# Approximate values from a learned model for known or invented materials (not simulated directly)

[ML-DFT-r2SCAN] hafnium zirconium nitride (HfZrN) (No. 65): electron-phonon resistivity at 300 K = 30 uOhm cm
[ML-DFT-r2SCAN] L12 GaNi3, (111)-oriented surface: nitrogen adsorption energy calculated with the r²SCAN functional = 0.0 eV
[ML-DFT-HSE06] lithium thorium tin selenide (Li2ThSnSe4) (No. 10), Vac_Th (remark: further charges may be stable): E(+/0) - E_VBM = 0.0 eV
[ML-DFT-r2SCAN] Zn2BScO6 (No. 14), Vac_Zn^0, Zn-rich conditions: formation energy E_f = 5.5 eV
[ML-r2SCAN+rVV10] nickel osmium oxide (Ni37Os2O40) (No. 123), (110)-oriented surface, from the bulk band edges: ionization energy = 4.0 eV
[ML-DFT-r2SCAN] CdZn2LiS2BrCl (No. 14): bulk elastic modulus = 27 GPa
[ML-r2SCAN+U] Ag2MnLa2O6 (No. 118): average electron effective mass = 1.2 m₀
[ML-DFT-r2SCAN] amorphous Ni76Zr15La9 (remark: a learned potential made the glass): density = 8.3 g/cm³
[an ML model of the study of a defect (r2SCAN, against HSE06's band edges)] ErVO4 (I41/a), interstitial Cu (remark: further charges may be stable): ΔE_f of the defect at midgap under optimal growth conditions for its formation = 1.6 eV
[ML-DFT-r2SCAN] Rh5Ta5Rb6K4O30 (No. 174), Vac_O^0, O-rich conditions: formation energy E_f = 0.2 eV
[ML-HSE06 + spin-orbit coupling] Zn0.1875Cd0.8125Se/In0.75Al0.25As0.125P0.875 on InP(001) (remark: this method failed a lab check): valence band offset E_v(Zn0.1875Cd0.8125Se) − E_v(In0.75Al0.25As0.125P0.875) = -0.3 eV
[ML-DFT-r2SCAN] TiSi/a-HfSiO4 (remark: a learned potential made the glass): unrelaxed work of adhesion = 1.5 J/m^2